Estimated by a model fitted to DFT

We ran ML-estimated HSE06 on the P_Si-Y_Si complex in alpha-quartz SiO2 (P3221) and found that its binding energy for P_Si(+1) + Y_Si(0) → P_Si–Y_Si(+1) is 0.85 eV.
When K at a site normally held by Mg and F substituting for O on neighbouring sites in rock-salt MgO is calculated with estimated HSE06, the complex binding energy for total charge 0 is 0.91 eV.
When niobium in place of one copper atom next to an yttrium atom occupying a copper site in cuprite Cu2O is calculated with surrogate HSE06, the complex binding energy, Nb_Cu(0) + Y_Cu(0) → Nb_Cu–Y_Cu(0) is 0.49 eV.
We ran surrogate r2SCAN on substitutional Ru on the Nb sublattice diffusing with a Nb vacancy in Nb (bcc) and found that its migration barrier is 1.57 eV.
We ran surrogate HSE06 on the Al monovacancy next to a single Be atom replacing Al in α-Al2O3 (remark: shallow levels aren't counted) and found that its transition level for +3/+2 relative to the VBM is 0.02 eV.
We ran ML-estimated HSE06 on the As_N-Nb_Al pair in wurtzite AlN (remark: shallow levels aren't counted) and found that its transition level above valence band (-1/-2) is 5.52 eV.
When interstitially diffusing Cr with charge +2 in Ga2O3 (C2/m) (β-phase) is calculated with ML-r2SCAN, the migration barrier is 0.63 eV.
We ran ML-estimated HSE06 on the Cd_W-O_i complex in bulk 2H-WS2 and found that its energy released by the reaction Cd_W(-2) + O_i(0) → Cd_W–O_i(-2) is 0.16 eV.
When a complex of the Ni-on-B substitution and Nb occupying one B site at nearest-neighbour separation in c-BN is calculated with ML-HSE06 (remark: shallow levels aren't counted), the transition level above valence band (-1/-2) is 4.77 eV.
When the Sc_Si substitutional defect as a nearest neighbour of one O atom in an interstitial position in 4H-SiC is calculated with ML-predicted HSE06, the fixed-charge binding energy for Sc_Si(-1) + O_i(0) → Sc_Si–O_i(-1) is 0.73 eV.
When a nearest-neighbor pair of tungsten substituting for indium and a molybdenum atom occupying an indium site in bixbyite In2O3 is calculated with estimated HSE06 (remark: shallow levels aren't counted), the location of ε(+4/+3) above the valence band edge is 2 eV.
When the Ge_Zr-Si_O complex in monoclinic ZrO2 (P21/c) is calculated with ML-predicted HSE06 (remark: shallow levels aren't counted), the thermodynamic charge transition level (0/-2) from the valence band is 3.41 eV.
When Re on Ga's site next to interstitial F in zinc-blende GaP (F-43m) is calculated with estimated HSE06 (remark: shallow levels aren't counted), the position of the +1/0 level above the VBM is 0.72 eV.
We ran ML-HSE06 on the Be_C-Bi_C pair in diamond and found that its neutral binding energy is 6.5 eV.
When the nearest-neighbour configuration of interstitial O and interstitial H in fluorite CeO2 is calculated with estimated HSE06 (remark: shallow levels aren't counted), the thermodynamic charge transition level (+2/+1) from the valence band is 0.7 eV.
When Sb substituting for Ge adjacent to substitutional Sr on the Ge site in diamond-cubic Ge is calculated with ML-estimated HSE06 (remark: shallow levels aren't counted), the transition level above valence band (0/-1) is 0.28 eV.
We ran ML-estimated HSE06 on a lanthanum vacancy beside the aluminum vacancy in rhombohedral perovskite LaAlO3 (remark: shallow levels aren't counted) and found that its energy of the -2/-3 transition below the conduction band bottom is 4.11 eV.
When Sr on Ga's site next to interstitial Ni in wurtzite GaN is calculated with surrogate HSE06 (remark: shallow levels aren't counted), the 0/-1 level relative to the VBM is 2.4 eV.
We ran ML-predicted r2SCAN on S in interstitial configuration with charge 0 in LiTaO3 (R3c) (rhombohedral) and found that its kinetic barrier to long-range diffusion is 0.72 eV.
When substitutional P on the Si sublattice paired with a Co interstitial in silicon is calculated with ML-predicted HSE06 (remark: shallow levels aren't counted), the transition level above valence band (+2/+1) is 0.6 eV.
When a complex of a Se vacancy and interstitial Li in bulk 2H-WSe2 is calculated with ML-HSE06 (remark: shallow levels aren't counted), the (0/-1) level measured from the valence band maximum is 1.39 eV.
We ran ML-HSE06 on the B_Sc-F_O pair in bixbyite Sc2O3 and found that its binding energy (positive if they attract) (Fermi level at the conduction band's bottom) is 1.01 eV.
When a single Al atom replacing Y next to a single Li atom replacing Y in bixbyite Y2O3 is calculated with surrogate HSE06 (remark: shallow levels aren't counted), the +1/0 charge-state transition energy above the VBM is 0.99 eV.
When Ta in place of one Sn atom beside B on the Sn site in tetragonal rutile SnO2 is calculated with ML-predicted HSE06, the neutral complex dissociation energy is 2.64 eV.
When Zn at a site normally held by Hf and the Ta_Hf substitutional defect on neighbouring sites in HfZrO4 (Pc) (an ordered alloy) is calculated with surrogate HSE06, the complex binding energy for total charge -5 is -0.55 eV.
We ran estimated HSE06 on the nearest-neighbour pair of the Be interstitial and a single Co interstitial in orthorhombic Si2N2O and found that its binding energy for all-neutral constituents is 0.86 eV.
We ran estimated r2SCAN on the Sr_Ca–V_Ca complex [-2] in CaF2 (fluorite-type) and found that its energy barrier for diffusion (excluding formation) is 2.51 eV.
We ran surrogate r2SCAN on Mo(i), q = +1 in ZnTe (zinc-blende) and found that its diffusion barrier is 1 eV.
When Mn at a site normally held by Hf next to Nb at a site normally held by Hf in polar orthorhombic HfO2 is calculated with surrogate HSE06 (remark: shallow levels aren't counted), the position of the +2/+1 level above the VBM is 1.11 eV.
We ran surrogate HSE06 on substitutional C on the Zn sublattice paired with a Mn_i interstitial in zinc-blende ZnSe (F-43m) and found that its complex binding energy, C_Zn(-1) + Mn_i(0) → C_Zn–Mn_i(-1) is 2.48 eV.
When Al on Zn's site next to interstitial Cu in wurtzite ZnO is calculated with ML-estimated HSE06, the stabilization energy of the pair in Al_Zn(+1) + Cu_i(+2) → Al_Zn–Cu_i(+3) is -1.14 eV.
When Fe occupying one Zn site next to the Ge_In substitutional defect in crystalline InGaZnO4, with Ga and Zn ordered in rows is calculated with ML-HSE06, the equilibrium binding energy at mid-gap is -0.32 eV.